Neural-network predictions (not first-principles results):

Within ML-r2SCAN with HSE06 band edges, the Pt2Sn3/diamond (111) interface (remark: this method failed a lab check) is found to have an electron barrier of 4.2 eV.
Cs3La3HfS8 in R-3m was studied in ML-r2SCAN+rVV10, where its shear modulus equals 21 GPa.
the TiH2/4H-SiC (0001) interface was studied in ML-r2SCAN, where its interface energy equals 1.0 J/m².
Within ML-r2SCAN with HSE06 band edges, Se_{i} in InAsSe4 in I-4 (remark: further charges may be stable) is found to have a transition level above valence band (+1/0) of 0.5 eV.
KCu3Se2 in C2/m was studied in ML-r2SCAN, where its electronic permittivity equals 8.
Within an ML model of a dielectric-dependent hybrid + SOC, Y0.5La0.5InO3/KTaO3, coherently strained to (001)-oriented YAlO3 (remark: this method failed a lab check) is found to have a hole barrier from the first layer into the second of 0.5 eV.
Ba2Se3(100) in I41md was studied in ML-r2SCAN, where its ionization potential equals 4.2 eV.
Within ML-r2SCAN, ZnSiP2 in I-42d (temperature: 300) is found to have a mean lattice thermal conductivity with one isotope of each element at 300 K by the Boltzmann equation in r2SCAN of 31 W/(m K).